Machine-learning estimates, not calculations

Calculations on the fcc Pt(111)/cubic Cs2SnCl6(100) interface with ML-r2SCAN+rVV10 (remark: this method failed a lab check: work of separation) yield a work of separation of 0.34 J/m². With ML-r2SCAN+rVV10, we obtain for the A15 Nb3Au(100)/tetragonal K2PdCl4(001) interface (remark: this method failed a lab check: work of separation) a work of separation of 2.13 J/m².